Machine-learning estimates, not calculations

Crystal  Method  Remark  Separation work [J/m^2]
Ag(100) with a CoGa₃(001) overlayer  estimated r2SCAN+rVV10  -  2.1
CdAs₂O₆(101̄0) with a Ni₃Ge(100) overlayer  estimated r2SCAN+rVV10  this method failed a lab check: work of separation  3.2